Machine-learned estimates follow: all values approximate what the named method would give, and none is a calculation or measurement. Some random noise has been added.

For the binding energy E_b for neutral pair from neutral constituents (positive means attraction) for a defect pair of a Li-on-Zn substitution and an O-on-Se substitution in cubic zinc(II) selenide, the ML-predicted HSE06 value is 0.8 eV.
System: a film of TiN(001) on Al-terminated V$_{2}$AlC(0001) (211 MAX structure) with chlorine at an areal density of 10.4 nm^-2 at the interface (remark: this method has passed no lab check, and failed one on pairs that react); functional: ML-predicted r2SCAN+rVV10; film-substrate work of separation (including relaxation, with the impurity remaining on the surface where it is more stable): 0.9 J m-2.
For the best-site segregation energy (interface minus semiconductor interior) for interstitial copper at the interface of YRh$_{5}$ on Si(110) (remark: an idealized interface), the ML-predicted r²SCAN value is about -0.9 eV.
When interstitial tungsten at the plane of contact between ZrVSi (relaxed from COD 9008332) and Si(001) (remark: an idealized interface) is treated with ML-predicted r²SCAN, the bulk-to-interface segregation energy is -2.5 eV.
ML-predicted r²SCAN puts the interfacial segregation energy (energy at the preferred interface site, taking the semiconductor interior as zero) for substitutional carbon on the Si site at the interface of Si(001) with an overlayer of ScZn (remark: an idealized interface) at about -1.3 eV.
Density functional theory with ML-predicted r²SCAN puts the work of separation after relaxation for W(110) deposited over chlorine at a coverage of 0.80 ML on ZrO$_{2}$(101) (tetragonal zirconia structure) (remark: not checked against measurements) at 0.2 J m-2.
Q: What is the ML-predicted HSE06 sequential binding energy (energy with which the preformed neutral cluster holds one further neutral interstitial) for a complex of one vacancy and one Zn on adjoining lattice sites in diamond-cubic germanium with the Au_i defect attached? A: 4.3 eV.
The interfacial segregation energy (energy at the preferred interface site, taking the semiconductor interior as zero) obtained with ML-predicted r²SCAN for a single hafnium interstitial at an interface site in the ScNi$_{2}$Ga/Si(110) stack (remark: an idealized interface) is -2.6 eV.
Density functional theory with ML-predicted HSE06 puts the binding energy (positive if they attract) (between neutral defects) for H on Te's site next to N on Te's site in ZnTe (F-43m) at 0.80 eV.
The value we adopt for the ML-predicted r2SCAN+rVV10 separation energy per unit area (after relaxation, impurity kept on the side that minimizes the energy) of the In(101)/ZrO$_{2}$(001) (tetragonal zirconia structure) boundary decorated with 10.6 atoms/nm² of oxygen (remark: this method failed a lab check: a work of adhesion's change between two substrates) is about 0.5 J m-2.
The short answer is that the ML-predicted r²SCAN separation energy per unit area (after relaxation, impurity kept on the side that minimizes the energy) for Ag(111) on SrO-terminated SrTiO$_{3}$(001) (cubic perovskite structure) with carbon at a coverage of 0.42 ML trapped beneath the film (remark: not checked against measurements) is 1.2 J m-2.
In ML-predicted HSE06, the binding energy (positive if they attract) (between neutral defects) associated with an As_Si-O_Ge pair in zinc-blende Si0.5Ge0.5 (an ordered alloy) is about 0.9 eV.
Applied to a Mo self-interstitial adjacent to a Sc-on-Mo substitution (Mo_{i}–Sc_{Mo}) in 2H-MoS2 (P6_3/mmc), ML-predicted HSE06 gives the association energy (positive means attraction) for neutral pair from neutral constituents as 1.8 eV.
For the total binding energy (fully separated minus clustered, neutral charge states throughout) for a single CPV defect in germanium (Ge), the ML-predicted HSE06 value is about 1.79 eV.
